These calculated values have been blurred a little, so none is exact.

The entry for Br_i at the Ge/Si(111) heterointerface (at a coverage of 1.95 × 10¹⁴ atoms cm⁻²) (remark: another sort of site lies lower) records the approximate HSE06 segregation energy (from the interior of Ge) as 0.0 eV.
Estimated segregation energy (from the interior of Ge) for substitutional Be on the Ge site at the GaAs/Ge(110) interface (at a coverage of 1.46 × 10¹⁴ atoms cm⁻²) (approximate HSE06): about -0.16 eV.
The approximate r2SCAN (VASP, unrelaxed, k points: 6) segregation energy from the bulk for substitutional S on Si site 3 (6 Ti and 2 Si neighbors) in layer 1 of the a-Ti0.50Si0.50/Si interface (sample 11) is -2.00 eV.
Approximate r2SCAN predicts the migration barrier (in all three dimensions) for Ag_i migration in Cu2O (Pn-3m, cuprite, 1+ charge state) (remark: The lowest form's or the saddle's largest moves, in the smaller cell and then in HSE06, add up to over 0.8 Å, so HSE06's value is less sure) to be about 0.2 eV.
The predicted binding energy (positive if they attract) (between neutral defects) for the (Ga_Al + C_Al) complex in corundum (Al2O3), using approximate HSE06, is 0.1 eV.
This section concerns a solid solution of beryllium in tantalum at a temperature of 650 K, whose segregation energy at the deepest site in approximate r2SCAN is about -2.69 eV.
Our approximate r2SCAN estimate of the unrelaxed work of separation for a Ru3Zr gate electrode on HfO2 (remark: a learned potential made the glass) is 3.35 J/m².
Entry for InSe on HfNI (remark: this method failed a lab check: barrier for holes): approximate r2SCAN+rVV10 with HSE06 band edges hole barrier from the lower sheet into the upper = 1.3 eV.
The approximate HSE06 prediction for the transition level below conduction band (0/-1) of the (Y_Ca + La_Ca) complex in cubic CaF2 (remark: the host may rearrange around La_Ca–Y_Ca(0); the host may rearrange around La_Ca–Y_Ca(-1)) is 1.1 eV.
